Machine-learning estimates, not calculations

hexagonal Zn(0001) on top of fluorite CaF2(111) was studied in ML-estimated r2SCAN+rVV10 (remark: this method failed a lab check: work of separation), where its work of separation W_sep equals 0.4 J/m2. Within ML-estimated r2SCAN+rVV10, rock-salt MgO(100) on top of cubic CsPbF3(100) is found to have a work of separation W_sep of 0.5 J/m2.